{"formula": "Li2Fe3C4", "sg": "Pbam", "xc": "ML-r2SCAN", "cohesive energy of the solid [eV atom⁻¹]": 5.14}
{"formula": "InCu4S4", "sg": "P-3m1", "xc": "ML-r2SCAN+rVV10", "cohesive energy of the solid [eV atom⁻¹]": 3.87}
{"formula": "YZr2VC", "sg": "Cmcm", "xc": "ML-r2SCAN", "cohesive energy of the solid [eV atom⁻¹]": 5.83}
{"formula": "Ti6Ir2C4O", "sg": "Cmcm", "xc": "ML-r2SCAN", "cohesive energy of the solid [eV atom⁻¹]": 7.10}
{"formula": "Zn2GaSiRu3Rh", "sg": "P4/mmm", "xc": "ML-r2SCAN", "cohesive energy of the solid [eV atom⁻¹]": 4.73}
{"formula": "trilithium tantalate (Li3TaO4)", "sg": "I-42m", "xc": "ML-r2SCAN+rVV10", "cohesive energy of the solid [eV atom⁻¹]": 5.76}
{"formula": "Fe3Mo2O9", "sg": "P2_1/m", "xc": "ML-r2SCAN", "cohesive energy of the solid [eV atom⁻¹]": 5.45}
{"formula": "Ca6Pt2Ag", "sg": "Immm", "xc": "ML-r2SCAN", "cohesive energy of the solid [eV atom⁻¹]": 3.54}
{"formula": "CaFeS2", "sg": "P-3m1", "xc": "ML-r2SCAN+rVV10", "cohesive energy of the solid [eV atom⁻¹]": 4.71}
{"formula": "La6AuPd2", "sg": "P1", "xc": "ML-r2SCAN", "cohesive energy of the solid [eV atom⁻¹]": 4.49}
{"formula": "Sr2Ag6RuAl", "sg": "C2/m", "xc": "ML-r2SCAN", "cohesive energy of the solid [eV atom⁻¹]": 3.12}
{"formula": "FePaV2O8", "sg": "I-4m2", "xc": "ML-r2SCAN", "cohesive energy of the solid [eV atom⁻¹]": 6.34}
{"formula": "ZnTa2O4", "sg": "Pbcn", "xc": "ML-r2SCAN", "cohesive energy of the solid [eV atom⁻¹]": 6.53}
{"formula": "Sr2Cu4As3P", "sg": "P-4m2", "xc": "ML-r2SCAN", "cohesive energy of the solid [eV atom⁻¹]": 3.72}
{"formula": "In2Ge6Ir3Rh9", "sg": "C2/c", "xc": "ML-r2SCAN", "cohesive energy of the solid [eV atom⁻¹]": 5.36}
{"formula": "ScVIr5SnB2", "sg": "Pmc2_1", "xc": "ML-r2SCAN", "cohesive energy of the solid [eV atom⁻¹]": 6.61}
{"formula": "Li2Lu2La4N7", "sg": "I4/mmm", "xc": "ML-r2SCAN", "cohesive energy of the solid [eV atom⁻¹]": 5.42}
{"formula": "Ba2MgZn4Si3", "sg": "P-4m2", "xc": "ML-r2SCAN", "cohesive energy of the solid [eV atom⁻¹]": 2.87}
{"formula": "Ni4GaAl3", "sg": "R3", "xc": "ML-r2SCAN", "cohesive energy of the solid [eV atom⁻¹]": 4.61}
{"formula": "PdRhO4", "sg": "P2/m", "xc": "ML-r2SCAN", "cohesive energy of the solid [eV atom⁻¹]": 4.14}
{"formula": "YCo2GeC", "sg": "Cmcm", "xc": "ML-r2SCAN", "cohesive energy of the solid [eV atom⁻¹]": 5.46}
{"formula": "CaScFe2", "sg": "P4/mmm", "xc": "ML-r2SCAN", "cohesive energy of the solid [eV atom⁻¹]": 3.63}
{"formula": "Cs2K3Au2Se5F3", "sg": "I4mm", "xc": "ML-r2SCAN", "cohesive energy of the solid [eV atom⁻¹]": 3.22}
{"formula": "Th3Sc", "sg": "Pm-3m", "xc": "ML-r2SCAN", "cohesive energy of the solid [eV atom⁻¹]": 5.42}
{"formula": "La6Pt13Nd4", "sg": "Im-3m", "xc": "ML-r2SCAN", "cohesive energy of the solid [eV atom⁻¹]": 6.21}
{"formula": "Sc3Zr4N8", "sg": "C2/m", "xc": "ML-r2SCAN", "cohesive energy of the solid [eV atom⁻¹]": 6.83}
{"formula": "Sc3Cu2Bi4", "sg": "C2/m", "xc": "ML-r2SCAN+rVV10", "cohesive energy of the solid [eV atom⁻¹]": 3.88}
{"formula": "RbBa7Sc4Sb4O24", "sg": "P-43m", "xc": "ML-r2SCAN", "cohesive energy of the solid [eV atom⁻¹]": 5.60}
{"formula": "Tl2UO2F4", "sg": "C2/m", "xc": "ML-r2SCAN+rVV10", "cohesive energy of the solid [eV atom⁻¹]": 5.07}
{"formula": "Ba2Sr2Pt", "sg": "C2/m", "xc": "ML-r2SCAN+rVV10", "cohesive energy of the solid [eV atom⁻¹]": 3.34}
{"formula": "Sc6MnPbO12", "sg": "P6_3mc", "xc": "ML-r2SCAN+rVV10", "cohesive energy of the solid [eV atom⁻¹]": 6.69}
{"formula": "Ba3Hf3O6(BO3)2", "sg": "P-62m", "xc": "ML-r2SCAN", "cohesive energy of the solid [eV atom⁻¹]": 6.96}